Task: estimate the ML-DFT (r2SCAN) result for amorphous 60.1SiO2–28Al2O3–11.9Y2O3 (mol%) (remark: a learned potential made the glass).
Answer: predicted gap with tail states 4.56 eV

Q: What does ML-r2SCAN+D3 give for amorphous Ge40Ga9As4S47 (remark: a learned potential made the glass)?
A: The predicted gap without tail states is 1.63 eV.